Ge(AsF6)2 in Ibam by ML-r2SCAN and r2SCAN+rVV10 => reflectance below the gap 0.0355
Sn2TiSe4 in Fd-3m by ML-r2SCAN+rVV10 => predicted gap slope with log volume 2.62 eV
ReNi2Al3 in P4/mmm by ML-r²SCAN => resistivity times mean free path along worst axis 18.6 ×10⁻¹⁶ Ω m²
triclinic CuMg$_2$(VO$_4$)$_2$ in No. 2 by ML-r²SCAN => vibrational free energy (600 K) -24 meV/atom
La3Ru2Ge2 in Immm by ML-r²SCAN => colour CIELAB (L*) 76.6
monoclinic Sc$_2$ThTiP$_4$ in No. 10 by ML-r²SCAN => transverse sound speed 3.63 km/s
Be4B6O12Se in P63mc by ML-r²SCAN => predicted least direct gap 6.86 eV
cubic Ni$_2$OsCu in No. 225 by ML-r²SCAN => interband ε2 (2 eV) 29.5
P$\bar{3}$m1 SnSe$_2$(0001) on top of Fd$\bar{3}$m C(110) by ML-r2SCAN+rVV10 => interface dipole 0.34 eV
monoclinic RbP$_3$O$_8$ in No. 11 by ML-r²SCAN => mean sound speed 2.69 km/s
trigonal Pb$_3$MnNb$_2$O$_9$ in No. 164 by ML-r2SCAN+U => distance to the next conduction band of its spin 0.09 eV
monoclinic GeV$_{17}$MoS$_{35}$ in No. 8 by ML-optB86b-vdW => magnetisation 0.059 T
Sc2CuGe2Te2Se in P4/nmm by ML-r²SCAN => universal anisotropy index 0.72
hexagonal Rh$_3$Si in No. 194 by ML-r²SCAN => interband ε2 (5 eV) 7.73
Ti16NbFe6Mo3Rh2 in Immm by ML-r²SCAN => interband ε2 (0.75 eV) 52
orthorhombic MnHfC$_2$ in No. 71 by ML-r²SCAN => cohesive energy 6.64 eV/atom